Estimates for ideal, clean interfaces

Within surrogate r²SCAN+rVV10, Pnma IrGe(011) on Fm-3m LaN(100) (remark: this method failed a lab check: work of separation) is found to have an ideal work of separation of 2.05 J m-2. Hf₃Si₂ (100) (P4/mbm)/Co (111) (Fm3̄m) was studied in surrogate r²SCAN+rVV10, where its ideal work of separation equals 3.69 J m-2. Within surrogate r²SCAN+rVV10, ZrRu (110) (Pm3̄m)/ScPtSb (110) (F4̄3m) (remark: this method failed a lab check: work of separation) is found to have an ideal work of separation of 3.38 J m-2. Within surrogate r²SCAN+rVV10, Nb₂B₃ (010) (Cmcm)/CuAu (001) (P4/mmm) is found to have an ideal work of separation of 4.02 J m-2. Within surrogate r²SCAN+rVV10, ZrPtGe (100) (Pnma)/Mo₂C (010) (Pbcn) is found to have an ideal work of separation of 4.6 J m-2. Within surrogate r²SCAN+rVV10, TlI (111) (Cmcm)/PbS (100) (Fm3̄m) is found to have an ideal work of separation of 0.38 J m-2. Within surrogate r²SCAN+rVV10, Nb₃Au (110) (Pm3̄n)/CuCl (110) (F4̄3m) (remark: this method failed a lab check: work of separation) is found to have an ideal work of separation of 2.73 J m-2. Within surrogate r²SCAN+rVV10, Yb (111) (Fm3̄m)/CeO₂ (111) (Fm3̄m) (remark: this method failed a lab check: work of separation) is found to have an ideal work of separation of 2.26 J m-2.